Estimates from a network trained on simulations for possibly hypothetical materials (not simulated directly)

Within ML-r2SCAN+rVV10 with HSE06 band edges, V_Te in AgNaTe (No. 62) (growth conditions giving the lowest defect formation energy) (remark: further charges may be stable) is found to have a defect formation energy at mid-gap of 1.98 eV.
Sr_Cs in CsErCdTe3 (No. 63) (growth conditions giving the lowest defect formation energy) was studied in ML-r2SCAN+rVV10 with HSE06 band edges (remark: further charges may be stable), where its defect formation energy at mid-gap equals 1.05 eV.
Within ML-r2SCAN with HSE06 band edges, Cl_S in LiAg2SbS4 (No. 121) (growth conditions giving the lowest defect formation energy) (remark: further charges may be stable) is found to have a defect formation energy at mid-gap of 1.12 eV.
Cl_O in α-BaSn(PO4)2 (growth conditions giving the lowest defect formation energy) was studied in ML-r2SCAN with HSE06 band edges (remark: further charges may be stable), where its defect formation energy at mid-gap equals 1.17 eV.
Al on Si's site in SiO2 (Ibam) was studied in an ML model of the study of a defect (r2SCAN, against HSE06's band edges) (remark: further charges may be stable), where its formation energy of the defect with the Fermi level at mid-gap, under growth conditions that favour it equals 0.44 eV.
Within ML-r2SCAN with HSE06 band edges, Si_i in LiRhSi2O6 (No. 15) (growth conditions giving the lowest defect formation energy) (remark: further charges may be stable) is found to have a defect formation energy at mid-gap of 6.82 eV.
Within ML-r2SCAN with HSE06 band edges, Mn_Zn in CaZn(CO3)2 (No. 148) (growth conditions giving the lowest defect formation energy) (remark: further charges may be stable) is found to have a defect formation energy at mid-gap of -0.17 eV.
Within ML-r2SCAN with HSE06 band edges, P_Si in Tb3CuSiSe7 (No. 173) (growth conditions giving the lowest defect formation energy) (remark: further charges may be stable) is found to have a defect formation energy at mid-gap of 0.65 eV.
Cl_O in TlKSeO3 (No. 164) was studied in an ML model of the study of a defect (r2SCAN, against HSE06's band edges) (remark: further charges may be stable), where its formation energy of the defect with the Fermi level at mid-gap, under growth conditions that favour it equals 1.75 eV.
Within an ML model of the study of a defect (r2SCAN+rVV10, against HSE06's band edges, with one trapped carrier's self-interaction removed), In_Zn in Zn2TeSe (No. 160) (remark: further charges may be stable) is found to have a formation energy of the defect with the Fermi level at mid-gap, under growth conditions that favour it of 0.25 eV.
Within ML-r2SCAN with HSE06 band edges, In on Cd's site in Li2CdSnS4 (Pmn21) (in the growth that favours it most) (remark: further charges may be stable) is found to have a defect formation energy at mid-gap of -0.16 eV.
Al_Si in Cd2SnSiP4 (No. 82) (growth conditions giving the lowest defect formation energy) was studied in ML-r2SCAN with HSE06 band edges (remark: further charges may be stable), where its defect formation energy at mid-gap equals 0.18 eV.